Machine-learning estimates, not calculations

formula	method	remark	W_sep [J m-2]
chalcopyrite copper aluminum ditelluride (001) on a cubic zinc gallate (100) substrate	ML-predicted r²SCAN+rVV10	-	2.36
tetragonal Mn2Au (110) on a hexagonal NbAu2 (10-10) substrate	ML-predicted r²SCAN+rVV10	-	3.48
tetragonal TaRu (101) on a B1 neodymium monotelluride (100) substrate	ML-predicted r²SCAN+rVV10	-	2.21
C2/m NbSb2(001) on Pnna SnWO4(010)	ML-predicted r²SCAN+rVV10	this method failed a lab check: work of separation	1.22
tetragonal diplatinum silicide (101) on a hexagonal cadmium (0001) substrate	ML-predicted r²SCAN+rVV10	-	2.08
TiAl-terminated Ti3AlN (111)/antimony (0001) interface	ML-predicted r²SCAN+rVV10	this method has passed no lab check, and failed one on pairs that react	1.74
P6/mmm YSi2(10-11) on Fddd TiSi2(111)	ML-predicted r²SCAN+rVV10	-	1.7
orthorhombic tetraindium triselenide (010) on a cubic zinc telluride (110) substrate	ML-predicted r²SCAN+rVV10	-	0.2
cubic zinc diselenide (100) on a cubic ruthenium ditelluride (100) substrate	ML-predicted r²SCAN+rVV10	-	1.04
cubic ruthenium aluminide (100) on a tetragonal zirconium dihydride (101) substrate	ML-predicted r²SCAN+rVV10	-	4.57
ζ-Fe2N-type ditungsten carbide (010) on a tetragonal Cu2ZnSiTe4 (110) substrate	ML-predicted r²SCAN+rVV10	this method failed a lab check: work of separation	1.89
hexagonal PtSn (10-10) on a cubic aluminum arsenide (110) substrate	ML-predicted r²SCAN+rVV10	this method failed a lab check: work of separation	1.64